Estimates for ideal, clean interfaces

VIr3(100) (Pm-3m)/Ta5N6(0001) (P63/mcm) junction; estimated r²SCAN+rVV10; work of separation 3.5 J/m²